Sr₈Mn₄WTeO₂₄ (space group C2/m, #12), (313̄) slab
functional: ML-r2SCAN
ionization energy: 5.83 eV

MoP₂O₆ (space group P1̄, #2), (11̄0) slab
functional: ML-r2SCAN
ionization energy: 5.76 eV

La₂Ac₄O₉ (space group C2, #5), (100) slab
functional: ML-r²SCAN+rVV10
ionization energy: 3.91 eV

K2Mo3Te4 (space group Pm-3m), (221) surface
functional: ML-r2SCAN
ionization energy: 3.90 eV

MgCdSeS (space group R3m), (11-20) surface
functional: ML-r²SCAN+rVV10
ionization energy: 6.08 eV

LiHfGeTaO6 (space group R3m), (20-25) surface
functional: ML-r²SCAN+U+rVV10
ionization energy: 5.84 eV

Ga2ZrO5 (space group P31), (10-10) surface
functional: ML-r2SCAN
ionization energy: 7.20 eV

SrCaS2 (space group R-3m), (10-14) surface
functional: ML-r²SCAN+rVV10
ionization energy: 4.85 eV

As₂H (space group C2/m, #12), (001) slab
functional: ML-r²SCAN+rVV10
ionization energy: 4.83 eV

C₁₀H₁₆Cl₂N₂O₄ (space group P2₁/c, #14), (001) slab
functional: ML-r²SCAN+rVV10
ionization energy: 6.18 eV

SrF₂ (space group P6₃/mmc, #194), (112̄4) slab
functional: ML-r2SCAN
ionization energy: 7.05 eV

BiBTeO6 (space group P312), (0001) surface
functional: ML-r²SCAN+rVV10
ionization energy: 5.62 eV

RbSnCl₃ (space group Pnma, #62), (100) slab
functional: ML-r²SCAN+rVV10
ionization energy: 5.94 eV

CdGaRuO₄ (space group I2₁2₁2₁, #24), (101) slab
functional: ML-r2SCAN
ionization energy: 4.02 eV

RbPrSe2 (space group R-3m), (10-17) surface
functional: ML-r²SCAN+rVV10
remark: 4f levels left out
ionization energy: 4.53 eV

SeAt₃Cl (space group Pmn2₁, #31), (010) slab
functional: ML-r²SCAN+rVV10
ionization energy: 6.08 eV

LaGdO₂S (space group Cmcm, #63), (001) slab
functional: ML-r2SCAN
ionization energy: 4.93 eV

Sr₃GeS₄ (space group Pmmm, #47), (102) slab
functional: ML-r²SCAN+rVV10
ionization energy: 4.16 eV

Sr₂MgN₂ (space group P3, #143), (011̄1) slab
functional: ML-r2SCAN
ionization energy: 2.19 eV

KGdTe₂ (space group R3̄m, #166), (101̄4) slab
functional: ML-r²SCAN+rVV10
ionization energy: 4.79 eV

TbBi3Te6 (space group P21/m), (20-1) surface
functional: ML-r²SCAN+rVV10
remark: 4f levels left out
ionization energy: 4.96 eV

Ga2Ge2S7 (space group Cmc21), (110) surface
functional: ML-r2SCAN
ionization energy: 6.45 eV

La₃YCd₁₂N₁₂ (space group P4₂/nmc, #137), (001) slab
functional: ML-r2SCAN
ionization energy: 3.69 eV

WMoSe₃S (space group Pmn2₁, #31), (010) slab
functional: ML-r²SCAN+rVV10
ionization energy: 5.29 eV

BeSiO₃ (space group C2/c, #15), (301̄) slab
functional: ML-r2SCAN
ionization energy: 7.76 eV

TiTaN3 (space group R-3), (10-11) surface
functional: ML-r2SCAN
ionization energy: 6.33 eV

K2CdGeSe4 (space group Pmn21), (010) surface
functional: ML-r2SCAN
ionization energy: 4.27 eV

Ba₂Sb₂Te₅ (space group P2₁, #4), (010) slab
functional: ML-r2SCAN
ionization energy: 4.92 eV

Er₂GeO₂(BO₃)₂ (space group C2/c, #15), (100) slab
functional: ML-r2SCAN
remark: 4f levels left out
ionization energy: 7.21 eV

LiCdBr₃ (space group P2₁, #4), (101) slab
functional: ML-r²SCAN+D4
ionization energy: 7.29 eV

RbAlP (space group C2/m), (001) surface
functional: ML-r²SCAN+rVV10
ionization energy: 1.35 eV

Li3BO3 (space group P21/c), (10-2) surface
functional: ML-r2SCAN
ionization energy: 5.14 eV